Machine-learning estimates for real and hypothetical materials

β-Al1.25In0.5Ga0.25O3–β-Al0.75In0.5Ga0.75O3 heterointerface grown on β-Al0.75In0.5Ga0.75O3(010) by an ML model of a dielectric-dependent hybrid + SOC (remark: this method failed a lab check) → valence band offset (first layer relative to the second layer) -0.2 eV
Rb(NO3)2Br in C2/c by ML-HSE06 → predicted band gap 4.2 eV
LaPt2 on CdS(0001) by ML-r2SCAN → γ_int -0.7 J/m^2
ordered Sc0.75Ga0.25N in Cm by ML-r2SCAN → effective mass (holes) 1.6 m_e
amorphous La0.46Zr0.3Hf0.24O1.098N0.448 by ML-r²SCAN+rVV10 (remark: a learned potential made the glass) → energy of formation -3.1 eV/atom
Sr3Ge4P6 in P21/m, (10-1) facet, from the bulk band edges by ML-r2SCAN → valence band maximum below the vacuum level 3.3 eV
amorphous Si0.75Al0.14Ba0.11O1.108N0.475 by ML-r²SCAN+rVV10 (remark: a learned potential made the glass) → Young's modulus of elasticity 102 GPa
Ca2GeS4 in P-1 by ML-r2SCAN → clamped-ion permittivity ε∞ computed with the r2SCAN functional 4.8